## amorphous Co63Ni22Nb15
ML-r2SCAN meta-GGA results
remark: a learned potential made the glass; the modulus is about 15% above a fully relaxed glass's
Young's modulus: 155 GPa

## P26Sb62Sn12 glass
ML-r2SCAN+rVV10 results
remark: a learned potential made the glass
Young's modulus: 35.2 GPa

## C0.86H0.14 glass (3.365 g/cc)
ML-r2SCAN+rVV10 results
remark: a learned potential made the glass
Young's modulus: 723 GPa

## Al69H31 glass (1.848 g/cc)
ML-r2SCAN+rVV10 results
remark: a learned potential made the glass
Young's modulus: 67 GPa

## Si0.57Al0.43OxNy glass (N/(N+O) = 0.2)
ML-r2SCAN+rVV10 results
remark: a learned potential made the glass
Young's modulus: 127 GPa

## amorphous Cu56B21La19Ga4
ML-r2SCAN meta-GGA results
remark: a learned potential made the glass; the modulus is about 15% above a fully relaxed glass's
Young's modulus: 68 GPa

## Si0.58C0.42 glass (2.644 g/cc)
ML-r2SCAN+rVV10 results
remark: a learned potential made the glass
Young's modulus: 222 GPa

## Ge0.6B0.16Sn0.13Ga0.11O1.865 glass
ML-r2SCAN+rVV10 results
remark: a learned potential made the glass
Young's modulus: 53 GPa

## amorphous Si56P32Co12
ML-r2SCAN meta-GGA results
remark: a learned potential made the glass; the modulus is about 15% above a fully relaxed glass's
Young's modulus: 102 GPa

## amorphous Ti66Ge20Al14 oxide
ML-r2SCAN+rVV10 results
remark: a learned potential made the glass
Young's modulus: 111 GPa

## Zr0.53Mg0.28W0.19OxNy glass (N/(N+O) = 0.13)
ML-r2SCAN+rVV10 results
remark: a learned potential made the glass
Young's modulus: 118 GPa

## Co17Nb12W71 glass
ML-r2SCAN meta-GGA results
remark: a learned potential made the glass; the modulus is about 15% above a fully relaxed glass's
Young's modulus: 199 GPa

## Mg0.31Hf0.28Sr0.22Ti0.19O1.47 glass
ML-r2SCAN+rVV10 results
remark: a learned potential made the glass
Young's modulus: 104 GPa

## Ga10Ge4Te86 glass
ML-r2SCAN+rVV10 results
remark: a learned potential made the glass
Young's modulus: 20.3 GPa

## B14Co26Fe48Si12 glass
ML-r2SCAN meta-GGA results
remark: a learned potential made the glass; the modulus is about 15% above a fully relaxed glass's
Young's modulus: 172 GPa

## Ag6In26Se46Te22 glass
ML-r2SCAN+rVV10 results
remark: a learned potential made the glass
Young's modulus: 28.8 GPa

## In34Se38Te28 glass
ML-r2SCAN+rVV10 results
remark: a learned potential made the glass
Young's modulus: 28.3 GPa

## amorphous Lu21Zr19As14Te46
ML-r2SCAN+rVV10 results
remark: a learned potential made the glass
Young's modulus: 43.8 GPa

## amorphous Zr27Ni54Al19
ML-r2SCAN meta-GGA results
remark: a learned potential made the glass; the modulus is about 15% above a fully relaxed glass's
Young's modulus: 114 GPa

## Hf0.57Lu0.43OxNy glass (N/(N+O) = 0.37)
ML-r2SCAN+rVV10 results
remark: a learned potential made the glass
Young's modulus: 142 GPa

## amorphous Si49Ge27Nb24 oxide
ML-r2SCAN+rVV10 results
remark: a learned potential made the glass
Young's modulus: 54 GPa

## As26Ge27Sb10Te37 glass
ML-r2SCAN+rVV10 results
remark: a learned potential made the glass
Young's modulus: 27.3 GPa

## Si0.84Al0.16OxNy glass (N/(N+O) = 0.58)
ML-r2SCAN+rVV10 results
remark: a learned potential made the glass
Young's modulus: 186 GPa

## amorphous C46H31Si23 at 2.309 g/cm³
ML-r2SCAN+rVV10 results
remark: a learned potential made the glass
Young's modulus: 183 GPa

## B17Co66Mo17 glass
ML-r2SCAN meta-GGA results
remark: a learned potential made the glass; the modulus is about 15% above a fully relaxed glass's
Young's modulus: 184 GPa

## Sn0.72Si0.17Zn0.11O1.89 glass
ML-r2SCAN+rVV10 results
remark: a learned potential made the glass
Young's modulus: 110 GPa

## Ag50Sb21Se29 glass
ML-r2SCAN+rVV10 results
remark: a learned potential made the glass
Young's modulus: 37.3 GPa

## amorphous Ba89Y7Si4 oxide
ML-r2SCAN+rVV10 results
remark: a learned potential made the glass
Young's modulus: 39.5 GPa

## Zr0.51Hf0.26Al0.23O1.885 glass
ML-r2SCAN+rVV10 results
remark: a learned potential made the glass
Young's modulus: 145 GPa

## amorphous Fe60Ni25Al15
ML-r2SCAN meta-GGA results
remark: a learned potential made the glass; the modulus is about 15% above a fully relaxed glass's
Young's modulus: 139 GPa

## Al0.56Si0.28B0.16O1.64 glass
ML-r2SCAN+rVV10 results
remark: a learned potential made the glass
Young's modulus: 96 GPa

## Ti0.73Y0.27O1.865 glass
ML-r2SCAN+rVV10 results
remark: a learned potential made the glass
Young's modulus: 123 GPa